crystal & functional & remark & work of separation [J m-2] \\
\hline
R-3m HgIn(11-20) on C2/c Lu2SiO5(10-1) & ML-r2SCAN+rVV10 & this method failed a lab check & 0.63 \\
P4/nmm BiOF(001) on R-3m Sr2NBr(0001) & ML-r2SCAN+rVV10 & this method failed a lab check & 0.27 \\
hexagonal beryllium oxide (11$\bar{2}$0) on cubic barium stannate (110) & ML-r2SCAN+rVV10 & this method failed a lab check & 1.25 \\
F-43m Li2AgSb(100) on P-4m2 AlInAs2(100) [zincblende (110)], fit 2 & ML-r2SCAN+rVV10 & this method failed a lab check & 0.87 \\
orthorhombic LiC(101) on L12 trinickel silicide (110) & ML-r2SCAN+rVV10 & this method failed a lab check & 2.49 \\
cubic YPt$_{3}$(110) on cubic indium antimonide (100), coincidence cell 2 & ML-r2SCAN+rVV10 & this method failed a lab check & 2.90 \\
orthorhombic platinum monogermanide (101) on ferroelectric orthorhombic hafnium oxide (100) & ML-r2SCAN+rVV10 & this method failed a lab check & 0.96 \\
orthorhombic strontium zinc oxide (001) on hcp erbium(10$\bar{1}$0) & ML-r2SCAN+rVV10 & this method failed a lab check & 2.99 \\
cubic zinc selenide (110) on rhombohedral boron(10$\bar{1}$1) & ML-r2SCAN+rVV10 & this method failed a lab check & 1.68 \\
fcc platinum(100) on tetragonal bismuth oxytelluride (112) & ML-r2SCAN+rVV10 & this method failed a lab check & 2.12 \\
cubic calcium(110) on rock-salt lithium iodide (111) & ML-r2SCAN+rVV10 & this method failed a lab check & 0.43 \\
F-43m ZnTe(110) on Pnma Nb2C(011) & ML-r2SCAN+rVV10 & this method failed a lab check & 1.84 \\
P2/c MgWO4(110) on Fm-3m TaN(100) & ML-r2SCAN+rVV10 & this method failed a lab check & 1.71 \\
tetragonal Sr$_{4}$P$_{2}$O(101) on cubic titanium carbide (100), coincidence cell 2 & ML-r2SCAN+rVV10 & this method failed a lab check & 0.98 \\
P63/mmc Co(0001) on Fm-3m CaO(100) & ML-r2SCAN+rVV10 & this method failed a lab check & 0.99 \\
cubic holmium monotelluride (100) on cubic barium stannate (100) & ML-r2SCAN+rVV10 & this method failed a lab check & 2.31 \\